Estimates, from a fitted model

For each compound: ML-estimated elastic constant C13 [GPa]; ML-estimated highest phonon frequency [cm-1]; ML-estimated modulus of rigidity [GPa]
CeP2Ir2 [I4/mmm]: 120, 448, 78
FeNiF5: 50, 624, 39.7
K0.95Cu0.05InSe2: 12, 232, 12.6
Mg₀.₉₉Co₀.₀₁CO₃: 59, 1480, 68
Mg0.98Sc0.02Zn2: 30, 282, 34.5
Al₀.₈Y₀.₂N: 120, 824, 88
Al₀.₇₂Sc₀.₂₈N: 130, 790, 95
Ti₀.₉₄Nb₀.₀₆O₂: 150, 833, 90
ZnNi₂: 120, 286, 65
Br₅Ca₃F₉: 17, 466, 12.8
NaBrF4: 13, 559, 9.7
Sr0.95Mn0.05H2O2: 12, 3988, 20.7
TiSiO4 [I41/amd]: 160, 1009, 108
Y6Fe2Se11: 39, 247, 25.3
H₁.₃F₀.₇ [P6₃/mmc, #194]: 3.3, 3233, 4.08
MgGa₃ [I4/mmm, #139]: 37, 236, 22.6
TeP₂: 18, 461, 19.7
Ni0.95Mn0.05O2H2: 25, 3589, 38.1